# Surrogate-model predictions for real and hypothetical materials (not simulated directly)

1. Ca2LaRbH8 (space group I422): ML-DFT-r2SCAN volumetric mass density 2.90 g/cm³
2. NbOF3 (niobium oxytrifluoride) (space group Aem2), at 300 kelvin: ML-r2SCAN+rVV10 thermal diffusivity α (lattice only) 1.51 mm²/s
3. CuPdZrSi2 (space group I-4m2): ML-DFT-r2SCAN ε2^inter(0.75 eV) 32.7
4. SnS2 (tin disulfide) (space group I41/acd), antisite sulfur on the tin sublattice: ML-r2SCAN+rVV10 with HSE06 band edges (remark: further charges may be stable) (1+/0) CTL below the CBM 1.47 eV
5. Mo3Ni3Sr2Ba4O18 (space group Pbca), at 300 kelvin: ML-DFT-r2SCAN median mean free path of heat carriers 17.1 nm
6. Ni6Nb7 μ phase, neutral vacancy on the nickel sublattice, at the Ni-rich extreme: ML-DFT-r2SCAN E_f (unrelaxed) 2.66 eV
7. Sc3PtN2 (space group P63/mmc): ML-DFT-r2SCAN lowest bulk plasmon energy 11.6 eV
8. GaTiPdLa (space group R3m): ML-DFT-r2SCAN cohesive energy 4.49 eV per atom
9. β-MoTe2(001) with a HfRu(110) overlayer: ML-r2SCAN+rVV10 work function difference (HfRu minus MoTe2) -0.22 eV
10. P12H10FNO2Ru (space group P-1): ML-r2SCAN+rVV10 shifted to the HSE06 gap refractive index extrapolated to infinite wavelength 2.18
11. CdMgSrBaAs2Se (space group P63mc): ML-r2SCAN+rVV10 and r2SCAN maximum thickness-shear-mode (TSM) coupling coefficient k² 1.7 %
12. LaPdGeN (space group P4/nmm): ML-DFT-r2SCAN modulus of elasticity in tension 137 GPa
13. ordered Mg0.5Zn0.5S (space group P3m1): ML-DFT-r2SCAN vibrational contribution to the free energy at 100 K 39.6 meV/atom
14. RbRhAg2F6 (space group R3): ML-r2SCAN shifted to the HSE06 gap η_max of an ideal 0.5 μm thick solar cell (direct transitions only) 0.0 %
15. Er4Ni3Sn (space group Pmm2): ML-DFT-r2SCAN stiffness matrix element C12 73 GPa
16. CuYMgTe2O (space group Cmcm): ML-r2SCAN+SOC α (VB spin splitting) 0.0000 eV Å